| crystal | theory | remark | ΔE$_{form}$ [eV/atom] |
|---|---|---|---|
| amorphous 58.7Al$_2$O$_3$–41.3GeO$_2$ (mol%) | ML-r2SCAN+rVV10 | a learned potential made the glass | -2.78 |